Properties predicted by machine learning for materials that may not exist (not first-principles results):

amorphous Al74As26 oxynitride with 29% N by ML-r2SCAN meta-GGA (remark: a learned potential made the glass) => formation energy -2.29 eV/atom
glassy Ga–Si–Mg–O (18.8 at.% Ga, 10.8 at.% Si, 10.4 at.% Mg and 60.1 at.% O) by ML-r2SCAN meta-GGA (remark: a learned potential made the glass) => formation energy -2.62 eV/atom